Rough figures, taken from calculations and perturbed at random

crystal, space group, case, method, remark, result
zinc-blende InP, F-43m, P on In's site next to Se on P's site, approximate HSE06, at or just beyond a band edge in HSE06, E(3+/2+) - E_VBM -0.31 eV
zinc-blende ZnSe, F-43m, Li on Zn's site next to N on Se's site, approximate HSE06, -, binding energy Eb (positive = bound) for Fermi energy at mid-gap -0.36 eV